Estimates, from a fitted model

# ML-estimated band gap [eV]; ML-estimated volume per atom [Å³]; ML-estimated Debye temperature [K]
Zn0.9Mg0.1Se 2.8 23.0 271
MgCuV4O8 0.8 10.58 539
P-3m1 GeSSe 2.3 25.8 196
Zn0.4Cd0.4In2.1Ag0.1Te4 1.1 33.8 169
K2Ag3Sb2.99V0.01S7 2.0 25.2 174
BiSCl0.2Br0.8 1.9 26.4 153
Al0.89In0.11N 4.9 10.94 809
RbMgSb 1.0 33.7 216
Zn2NCl0.3Br0.7 3.1 17.76 296
CsAlCl3 (cesium aluminum chloride) 4.6 30.1 166
Ag4.2Cu6Ge2.8S16 1.5 19.43 269
Ir0.95Pd0.05As3 (iridium palladium arsenide) 0.59 18.85 340
Cd0.28Zn0.72Se (cadmium zinc selenide) (F-43m) 2.3 24.1 242
Mn2Si0.96Ge0.04S4 2.9 20.0 338
Sr2YInTe5 1.4 33.6 181
BaAg0.6K1.4SnO4 2.9 17.39 310
Al12SiGe3O23 5.9 11.78 643
K2La2Si3O10 6.6 14.69 418
KLaSiS4 3.9 25.5 241
Sn(TeS4)2 1.8 25.8 194
Sm3Tl2F11 (samarium thallium fluoride) 5.9 15.97 252
Dy3GaS4.2Se1.8 2.4 23.2 263
Cs2.94K0.06HSe2O8 5.3 19.48 186
Ba2YGaS5 (barium yttrium gallium sulfide) 3.1 25.8 270